However they are worded, all statements below give machine-learned estimates of the named method's results, not calculations or measurements. Some random noise has been added.

Going by ML-HSE06, the total binding energy (fully separated minus clustered, neutral charge states throughout) for a vacancy whose nearest neighbours include two Mg and one In in Si should be about 5.6 eV.
The ML-HSE06 number for the binding energy (positive if they attract) (between neutral defects) of a carbon–cobalt defect pair (C_{i}–Co_{Ge}) in zincblende SiGe (ordered arrangement of the alloy atoms) is about 2.0 eV.
At the ML-HSE06 level, the pairing energy for neutral pair from neutral constituents (positive = bound) for the (Al_Si–Zr_i) defect complex in Si-I is 1.9 eV.
The table lists the ML-HSE06 interstitial trapping energy for α-Ge containing interstitial C attached to a monovacancy with three As substituted in its first shell (remark: all defects neutral) as 1.70 eV.
As for a vacancy decorated with two Te on adjacent substitutional sites in diamond-cubic Ge (Fd-3m) after capturing interstitial O (remark: all defects neutral), the interstitial-to-cluster binding energy with ML-HSE06 comes out at 1.7 eV.
With exchange and correlation described by ML-HSE06, the binding energy (neutral pair from neutral constituents, positive = bound) for Ge on Si's site next to interstitial Cl in diamond cubic Si (Fd-3m) is -0.10 eV.
The short answer is that the ML-HSE06 sequential binding energy (energy with which the preformed neutral cluster holds one further neutral interstitial) for the F_i defect attached to the In3V complex in diamond-cubic Ge (Fd-3m) is about 2.08 eV.
ML-HSE06 puts the binding energy (positive if they attract) (between neutral defects) for a substitutional Ti impurity paired with a substitutional Cu impurity (Ti_{Si}–Cu_{Si}) in silicon at 1.4 eV.
The ML-HSE06 number for the vacancy-dopant cluster binding energy (amount by which the neutral cluster lies below all its isolated neutral parts) of a dopant-vacancy complex of composition Al2V in Si is 2.33 eV.
For the interstitial-to-cluster binding energy of an interstitial Cr atom added to the vacancy-centred Be2V cluster in diamond-cubic Ge (Fd-3m) (remark: all defects neutral), ML-HSE06 yields about 2.1 eV.
Result for an extra Ta atom between lattice sites added to the vacancy-centred SnV cluster in silicon, ML-HSE06 level, interstitial binding energy (relative to the existing neutral cluster and a distant neutral interstitial, positive if bound): about 2.7 eV.
For a nearest-neighbor Se_Si–Te_Si pair in diamond cubic Si (Fd-3m), the E_bind for neutral pair from neutral constituents (isolated defects minus complex) expected from ML-HSE06 is 1.5 eV.
For the complex binding energy for neutral defects (energy cost of separating the pair) for a tellurium–tungsten defect pair (Te$_{\mathrm{Si}}$–W$_{\mathrm{i}}$) in Si, the ML-HSE06 value is 0.8 eV.
Here the binding energy (positive if they attract) (between neutral defects) for a complex of niobium on a lattice site and chromium at an interstitial site in Ge is given by ML-HSE06 as 1.9 eV.
